These calculated values have been blurred a little, so none is exact.

We consider R-3m Sr2NI(0001) on Fdd2 Ba3P4(010), for which the approximate r2SCAN+rVV10 with HSE06 band edges valence band discontinuity ΔEv (positive if higher in Sr2NI) is about -2.09 eV.
Applied to Pnma LaCrO3(100) on Pm-3m RbAu(110), approximate r2SCAN+rVV10 with HSE06 band edges gives the valence band discontinuity ΔEv (positive if higher in LaCrO3) as -1.5 eV.
Our approximate r2SCAN+rVV10 with HSE06 band edges estimate of the valence band discontinuity ΔEv (positive if higher in Sr2Ge) for distrontium germanide (001) [Pnma] grown on magnesium selenide (100) [Fm-3m] is 2.9 eV.
Evaluating the valence band discontinuity ΔEv (positive if higher in PbSe) for lead selenide (111) [Fm-3m] grown on boron nitride (0001) [P63/mmc] with approximate r2SCAN+rVV10 with HSE06 band edges gives 3.1 eV.
Next is Bi2OS2 (001) [P4/nmm] grown on RbHoSe2 (11-20) [R-3m] (remark: 4f levels left out), where approximate r2SCAN+rVV10 with HSE06 band edges puts the valence band discontinuity ΔEv (positive if higher in Bi2OS2) at about -0.07 eV.
What does approximate r2SCAN+rVV10 with HSE06 band edges give for the valence band discontinuity ΔEv (positive if higher in Ge2Sb2Te5) of GST (0001) [P-3m1] grown on platinum disulfide (0001) [P-3m1]? about 0.43 eV.
Property: valence band discontinuity ΔEv (positive if higher in SrCaGe); system: SrCaGe (100) [Pnma] grown on gallium oxide (10-11) [R-3c]; approximate r2SCAN+rVV10 with HSE06 band edges value: about 3.62 eV.
Q: What is the approximate r2SCAN+rVV10 with HSE06 band edges valence band discontinuity ΔEv (positive if higher in KPrTe2) for KPrTe2 (10-14) [R-3m] grown on Ga2AsP (100) [P-4m2] [zincblende (110)] (remark: 4f levels left out)? A: about -0.01 eV.
Next is magnesium aluminate (100) [Fd-3m] grown on PZT 50/50 (110) [I4mm] [perovskite (100)], where approximate r2SCAN+rVV10 with HSE06 band edges puts the valence band discontinuity ΔEv (positive if higher in MgAl2O4) at -2.99 eV.
Approximate r2SCAN+rVV10 with HSE06 band edges puts the valence band discontinuity ΔEv (positive if higher in GaAs) for gallium arsenide (110) [F-43m] grown on potassium lanthanum sulfide (10-14) [R-3m] at 1.7 eV.
Next is antimony selenide (100) [Pnma] grown on calcium metaborate (001) [Pbcn], where approximate r2SCAN+rVV10 with HSE06 band edges puts the valence band discontinuity ΔEv (positive if higher in Sb2Se3) at 2.21 eV.
Evaluating the valence band discontinuity ΔEv (positive if higher in Ta3N5) for Cmcm Ta3N5(110) on R-3c LaAlO3(01-12) with approximate r2SCAN+rVV10 with HSE06 band edges gives 1.53 eV.
For a system consisting of CaPtO3 (110) [Cmcm] grown on zinc telluride (110) [F-43m], the approximate r2SCAN+rVV10 with HSE06 band edges valence band discontinuity ΔEv (positive if higher in CaPtO3) is -0.26 eV.
Checked the approximate r2SCAN+rVV10 with HSE06 band edges valence band discontinuity ΔEv (positive if higher in Ca3PN) for Ca3PN (110) [Pm-3m] grown on yttrium scandate (001) [Pnma] and got about 4.10 eV.
The valence band discontinuity ΔEv (positive if higher in TiO2) for titanium dioxide (100) [P42/mnm] grown on AgCu2PS4 (010) [Pmn21], according to approximate r2SCAN+rVV10 with HSE06 band edges, is about -2.5 eV.
